Q: What does ML-r2SCAN+rVV10 give for the Pd(100)/1L-MoSi2N4 contact?
A: The work of separation without relaxation is 0.70 J/m².

Q: What does ML-r2SCAN+rVV10 give for monolayer ZrNCl on Sn(101)?
A: The work of separation without relaxation is 0.26 J/m².

Task: estimate the ML-r2SCAN+rVV10 result for the Ru(10-10)/1L-h-BN contact.
Answer: work of separation without relaxation 0.74 J/m²

Q: What does ML-r2SCAN+rVV10 give for the Ru(10-11)/1L-arsenene contact?
A: The work of separation without relaxation is 2.89 J/m².